Estimated by a model fitted to DFT

[ML-estimated HSE06] anatase TiO2, Al on the Ti sublattice adjacent to substitutional Si on the Ti site (remark: shallow levels aren't counted): 0/-1 level relative to the VBM = 0.87 eV
[ML-HSE06] rhombohedral LaAlO3, Mg_La substitution paired with a copper interstitial (remark: shallow levels aren't counted): position of the 0/-2 level above the VBM = 5.13 eV
[surrogate HSE06] zinc-blende GaAs (F-43m), As at a site normally held by Ga and Na occupying one Ga site on neighbouring sites (remark: shallow levels aren't counted): -1/-2 level, VBM-referenced = 1.34 eV
[ML-estimated HSE06] hexagonal La2O3, Mn_La-V_O complex (remark: shallow levels aren't counted): +2/+1 charge-state transition energy above the VBM = 2.27 eV
[ML-predicted HSE06] InGaZnO4 (P2/m), Ca on In's site next to Li on Zn's site, an ordered alloy (remark: shallow levels aren't counted): -1/-2 ionization level above the VBM = 1.14 eV
[ML-predicted HSE06] rutile GeO2, Mo_Ge-Ta_Ge pair (remark: shallow levels aren't counted): ε(+3/+2) − E_V = 1.9 eV
[ML-HSE06] α-Al2O3, interstitial Li adjacent to one Ta atom in place of a host Al atom (remark: shallow levels aren't counted): +3/+2 thermodynamic level (from VBM) = 4.23 eV
[ML-predicted HSE06] C-type Y2O3, Ga substituting for O beside Ca on the Y site (remark: shallow levels aren't counted): -1/-2 level relative to the VBM = 3.99 eV
[surrogate HSE06] 4H-SiC, silver substituting for silicon next to scandium in place of one silicon atom (remark: shallow levels aren't counted): -3/-4 thermodynamic level (from VBM) = 2.92 eV
[ML-estimated HSE06] diamond, Al_C-Cr_C complex (remark: shallow levels aren't counted): transition level above valence band (0/-1) = 3.99 eV
[ML-estimated HSE06] beta-Ga2O3 (C2/m), nearest-neighbor pair of an oxygen interstitial and substitutional nitrogen on the oxygen sublattice (remark: shallow levels aren't counted): energy of the +4/+3 transition above the valence band top = 0.55 eV
[estimated HSE06] wurtzite gallium(III) nitride, vanadium interstitial next to F at the N position (remark: shallow levels aren't counted): (2+/+) defect level above the top of the valence band = 1.89 eV